orthorhombic CsTbZnSe3 [No. 63], Fe on the Zn site (FeZn) by ML-r2SCAN+rVV10 with HSE06 band edges (remark: further charges may be stable; 4f levels left out) -> (+/0) donor level above the valence band 0.81 eV
monoclinic Y12Bi3NbO28 [No. 12], (20-1)-oriented surface, from the bulk band edges by ML-DFT-r2SCAN -> ionization potential 6.67 eV
monoclinic Li3RuO4 [No. 7] by ML-DFT-r2SCAN -> estimated band gap E_g 1.20 eV
BaAg2TeS [I4cm] by ML-r2SCAN+rVV10 -> hole mass 0.68 m_e
KZnGaAs2 [Pnma] by ML-HSE06+D3 -> estimated band gap E_g 0.86 eV
tetragonal TaZr13Pd2Ge4 [No. 84] by ML-DFT-r2SCAN -> E_form -0.54 eV/atom
Si4O7 [R-3], (21-34) surface by an ML model of the study of adsorption in HSE06 (starting from r2SCAN's structures) -> E_ad of H using HSE06 -0.15 eV
orthorhombic Ca2Y10MgNi5F46 [No. 61] by ML-r2SCAN+U -> modulus of rigidity 42.8 GPa
LaRh2(111) grown on Y3Ge5(001) by ML-r2SCAN+rVV10 (remark: this method failed a lab check) -> interface separation energy 2.98 J/m2
orthorhombic Ga4SnO7 [No. 31] by ML-DFT-r2SCAN -> static relative permittivity 8.9
monoclinic Ni(BF4)F [No. 15] by ML-DFT-r2SCAN -> E_form -2.67 eV/atom
cubic elemental gallium [No. 225], dilute W dopant by ML-DFT-r2SCAN -> impurity solution energy relative to its pure element 1.45 eV
cubic MnAlCr4S8 [No. 216] by ML-DFT-r2SCAN -> bulk modulus B 89 GPa
monoclinic Li4Be9Cd3B4O20 [No. 9] by ML-DFT-r2SCAN -> r2SCAN-calculated ε_inf 3.11
trigonal SrBeBiH [No. 156], C on the Bi site (CBi) by ML-DFT-HSE06 (remark: further charges may be stable) -> (0/-) acceptor level above the valence band 0.13 eV
monoclinic P21Se4S3 [No. 12] by ML-DFT-r2SCAN -> estimated band gap E_g 0.00 eV